Machine-learning estimates for real and hypothetical materials

With ML-r²SCAN with HSE06's shift, we obtain for amorphous Te88W8Al4 oxide (remark: a learned potential made the glass; this method failed a lab check) a predicted Tauc band gap of 3.6 eV.
With ML-r²SCAN+rVV10, we obtain for a (112)-oriented surface of tetragonal GdCu₂Si₂ (No. 139) a work function φ of 4.4 eV.
With ML-r²SCAN+rVV10, we obtain for Al₂O₃ (01-12) [R-3c] on a SrMg₂Sb₂ (0001) [P-3m1] substrate (remark: this method failed a lab check) a work of separation of 1.1 J/m^2.
Calculations on a (113)-oriented surface of monoclinic InVO₄ (No. 11) (from the bulk band edges) with ML-hybrid DFT (HSE06) yield an E_vac − E_VBM of 8.7 eV.
With ML-hybrid DFT (HSE06), we obtain for tetragonal PbTa₂O₆ (No. 75) a predicted energy band gap of 4.2 eV.
Calculations on a (131)-oriented surface of orthorhombic Ca₃Be₂Si₃ (No. 63) with ML-DFT (r2SCAN) yield a work function φ of 3.5 eV.
Calculations on RuSb on diamond(110) with ML-r²SCAN with HSE06 band edges (remark: this method failed a lab check) yield an n-type SBH of 4.3 eV.
Calculations on triclinic La₁₂Cl₁₆F₆N₂O₄Cu₂ (No. 2) with ML-r²SCAN+rVV10 yield a B0 of 57 GPa.
Calculations on a (100)-oriented surface of cubic Ba₂Pd (No. 227) with ML-DFT (r2SCAN) yield a work function φ of 2.3 eV.
Calculations on PtAs₂ (100) [Pa-3] on an InSb (110) [F-43m] substrate with ML-r²SCAN+rVV10 with HSE06 band edges yield a valence band offset ΔEv (positive if lower in InSb) of -0.2 eV.
Calculations on a (001)-oriented surface of orthorhombic Li₂CuVO₄ (No. 70) with ML-r²SCAN+rVV10 yield an E_vac − E_VBM of 4.7 eV.
With ML-r²SCAN with HSE06 band edges, we obtain for HfN on Si(110) (remark: this method failed a lab check) an n-type SBH of 0.5 eV.
With ML-DFT (r2SCAN), we obtain for tetragonal Hf₂S₃ (No. 115) a B0 of 114 GPa.
With ML-DFT (r2SCAN), we obtain for trigonal CaHfTeO₆ (No. 163) a B0 of 103 GPa.
With ML-r²SCAN with HSE06 band edges, we obtain for Si vacancy in Ca3In2Si3O12 (Ia-3d) (in the growth that favours it most) (remark: further charges may be stable) an E_form (EF at midgap) of 6.3 eV.
With an ML model of a learned potential, we obtain for non-crystalline Te₇₇Si₁₀Se₈As₅ a mass density ρm of 5.2 g/cm³.
Calculations on tetragonal MnCrSbS₂ClO₁₂ (No. 107) with ML-r²SCAN+U yield a predicted energy band gap of 1.7 eV.
With ML-hybrid DFT (HSE06), we obtain for triclinic Ca₈Cr₃FeSb₄O₂₄ (No. 2) a predicted energy band gap of 3.2 eV.
With ML-r²SCAN+rVV10 with HSE06 band edges, we obtain for Sn(100) on CdF2(111) (fluorite structure) an n-type SBH of 0.3 eV.
With ML-DFT (r2SCAN), we obtain for a (110)-oriented surface of orthorhombic Ga₃PdO (No. 63) a work function φ of 4.4 eV.
Calculations on Ca8BiMo7O32 (P-4) with ML-r²SCAN+U yield an enthalpy of formation of -2.5 eV atom⁻¹.
Calculations on BeO (11-20) [P6₃mc] on a MoTe₂ (0001) [P6₃/mmc] substrate with ML-r²SCAN+rVV10 with HSE06 band edges yield a valence band offset ΔEv (positive if lower in MoTe₂) of -3.4 eV.
Calculations on SrAg₅ (10-10) [P6/mmm] on a Cs₂O (0001) [R-3m] substrate, coincidence cell 2 with ML-r²SCAN+rVV10 (remark: this method failed a lab check) yield a work of separation of 0.5 J/m^2.
Calculations on a (10-1)-oriented surface of monoclinic MnZrO₄ (No. 6) (from the bulk band edges) with ML-r²SCAN+U yield an E_vac − E_VBM of 6.8 eV.